ML-r2SCAN+U predicts that orthorhombic CuGaO(PO4) (Pnma) has a hole effective mass m_h* of 7 mₑ. ML-HSE06 hybrid DFT gives triclinic Sr6Ta2TiO13 (P1) an estimated band gap of 4.8 eV. ML-r2SCANh gives orthorhombic ZnSmON (Ama2) a high-frequency dielectric constant of 5.3. ML-DD-RSH-CAM gives Se vacancy in K4Na2CdGe3Se10 (P212121) (remark: further charges may be stable) a (0/1-) charge transition level above the VBM of 2.9 eV. ML-r2SCAN meta-GGA predicts that HfFe4In8 (C2/m) has a shear modulus of 39 GPa. ML-HSE06 with spin–orbit coupling gives the In0.1875Al0.0625Ga0.75As/In0.5625Ga0.4375As0.8125Sb0.1875 interface, (001) orientation, at the in-plane lattice constant of In0.215Ga0.785As (remark: this method failed a lab check) a conduction-band edge of In0.5625Ga0.4375As0.8125Sb0.1875 above that of In0.1875Al0.0625Ga0.75As of -0.2 eV. ML-HSE06 hybrid DFT gives Mg on Sc's site in Y3ScO6 (R-3) (remark: further charges may be stable) a (0/1-) charge transition level above the VBM of 0.7 eV. ML-r2SCAN+rVV10 with HSE06 band edges gives the Pm-3m YZn(100)/Fd-3m MgAl2O4(100) interface (remark: this method failed a lab check) an n-type SBH of 2.3 eV. ML-r2SCAN+rVV10 with HSE06 band edges gives Zn(0001) on PbF2(111) (fluorite structure) an n-type SBH of 2.0 eV. ML-r2SCAN meta-GGA gives Al2O3 with a GaLa overlayer, with 7 O/nm² at the interface (remark: a learned potential made the glass) a work of adhesion W_ad for rigid separation of 2.7 J/m2. ML-PBE0 gives LiCsEr4Ta2W4O24 (P2) a high-frequency dielectric constant of 3.7. ML-r2SCAN+rVV10 predicts that amorphous Ge23Al21Ga56 (remark: a learned potential made the glass) has an E-modulus of 77 GPa. ML-r2SCAN+U+rVV10 gives the (102) facet of tetragonal NaGaGeO4 (I-4) an ionization energy of 6.6 eV. ML-r2SCAN meta-GGA gives triclinic Ca4Zn4Ir12Ru (P-1) a bulk modulus B of 181 GPa. ML-r2SCAN meta-GGA gives the (001) surface of NiPo (P4/nmm) a surface energy of 0.1 J/m2. ML-r2SCAN meta-GGA gives the (100) facet of cubic La4Si3 (I-43d) a surface energy of 1.0 J/m2. ML-vdW-DF3-opt2 gives Bi4S3 (R-3m) a ΔE_f of -0.2 eV/atom. ML-r2SCAN+rVV10 predicts that the (111) facet of orthorhombic Ca2PbO4 (Pbam) has an ionization energy of 5.2 eV. ML-RPBE predicts that the (104) facet of tetragonal SrRhPdGa2 (I-4m2) has a surface energy of 0.8 J/m2. ML-r2SCANh predicts that MgSO4 (C2/m) has a ΔE_f of -2.1 eV/atom. ML-r2SCAN+rVV10 predicts that Sr(001) deposited on rock salt-type TaC(001) (remark: this method failed a lab check) has an interface separation energy of 1.2 J/m2. ML-r2SCAN+rVV10 predicts that orthorhombic SrCaHgN2 (Cmc21) has an average electron effective mass of 0.3 mₑ. ML-r2SCANh gives monoclinic ordered Ba0.125Ca0.875WO4 (C2) an estimated band gap of 5.3 eV. ML-r2SCAN meta-GGA gives the (112) surface of Sr2HfNbO6 (P4/mmm) an electron work function of 2.7 eV.